compound & theory & remark & reversible work per unit area to separate the interface into two free surfaces [J m-2] \\
\hline
interface between W(110) and rhombohedral trifluoride-structured AlF3(11−20) & ML-r2SCAN+rVV10 & this method failed a lab check & 0.64 \\
interface between CoAl(110) and Sn-terminated 211 MAX-structured Zr2SnC(0001) & ML-r2SCAN+rVV10 & this method failed a lab check & 2.80 \\
interface between CoAl(110) and O-terminated delafossite-structured PtCoO2(0001) & ML-r2SCAN+rVV10 & this method failed a lab check & 3.52 \\
interface between Au(001) and calcite-structured CaCO3(10−14) & ML-r2SCAN+rVV10 & this method failed a lab check & 0.56 \\
interface between Ga(010) and anti-anatase-structured Mo2N(101) & ML-r2SCAN+rVV10 & this method failed a lab check & 2.61 \\
TiN(001) on B-ended ScB2(0001) (aluminium diboride structure) & ML-r2SCAN+rVV10 & this method failed a lab check & 3.28 \\
interface between Ir(001) and orthorhombic perovskite-structured LaGaO3(010) & ML-r2SCAN+rVV10 & this method failed a lab check & 2.47 \\
interface between Pt(001) and Al-terminated 211 MAX-structured Nb2AlC(0001) & ML-r2SCAN+rVV10 & this method failed a lab check & 5.37 \\
interface between Zn(0001) and rock salt-structured SrO(110) & ML-r2SCAN+rVV10 & this method failed a lab check & 1.34 \\
Pd(001) on Na2O(110) (antifluorite structure) & ML-r2SCAN+rVV10 & this method failed a lab check & 1.35 \\
interface between Ni(111) and α-MoB-structured WB(112) & ML-r2SCAN+rVV10 & this method failed a lab check & 4.52 \\
interface between Pb(111) and orthorhombic perovskite-structured YAlO3(010) & ML-r2SCAN+rVV10 & this method failed a lab check & 1.20 \\